Estimates for ideal, clean interfaces

## Zr(10-10) deposited on Al(111)
ML-predicted r2SCAN+rVV10 results
work of separation per unit area: 3.07 J m-2

## δ-NbN(100) deposited on TmIn3(100)
ML-predicted r2SCAN+rVV10 results
work of separation per unit area: 2.22 J m-2

## Ba2ZrO4(001) deposited on Sr4P2O(001)
ML-predicted r2SCAN+rVV10 results
work of separation per unit area: 0.8 J m-2

## YGe(001) deposited on RuAl(111)
ML-predicted r2SCAN+rVV10 results
work of separation per unit area: 3.99 J m-2

## Ba3In2O6(001) deposited on InSe(0001) [P-6m2]
ML-predicted r2SCAN+rVV10 results
work of separation per unit area: 0.3 J m-2

## P-3m1 La2O2Se(01-11) on I-42d CuGaS2(101)
ML-predicted r2SCAN+rVV10 results
work of separation per unit area: 0.54 J m-2

## NdTe(100) deposited on YOF(0001)
ML-predicted r2SCAN+rVV10 results
remark: this method failed a lab check: work of separation
work of separation per unit area: 0.46 J m-2

## I4/mmm NbGa3(001) on P6/mmm HfB2(0001)
ML-predicted r2SCAN+rVV10 results
work of separation per unit area: 4.64 J m-2

## Fd-3m YIr2(110) on Pm-3n Nb3Au(100)
ML-predicted r2SCAN+rVV10 results
work of separation per unit area: 4.86 J m-2

## Pb(111)/CaTiO3(001) (orthorhombic perovskite type) interface
ML-predicted r2SCAN+rVV10 results
remark: this method failed a lab check: a work of adhesion's change between two substrates
interface separation energy: 0.41 J m-2

## PdCoO2(0001) deposited on MnPd(110)
ML-predicted r2SCAN+rVV10 results
work of separation per unit area: 4.21 J m-2

## YGe3(010) deposited on Ta2Ni(211)
ML-predicted r2SCAN+rVV10 results
work of separation per unit area: 4.14 J m-2

## Hf5Te4(110) deposited on TiRu(110)
ML-predicted r2SCAN+rVV10 results
work of separation per unit area: 2.35 J m-2

## TaN(10-10) [P-6m2] deposited on Na2Te(110)
ML-predicted r2SCAN+rVV10 results
remark: this method failed a lab check: work of separation
work of separation per unit area: 0.43 J m-2

## Cmcm ScSi(010) on Pm-3m HoRh(111)
ML-predicted r2SCAN+rVV10 results
work of separation per unit area: 3.01 J m-2

## As(0001) deposited on ZnF2(110)
ML-predicted r2SCAN+rVV10 results
remark: this method failed a lab check: work of separation
work of separation per unit area: 0.35 J m-2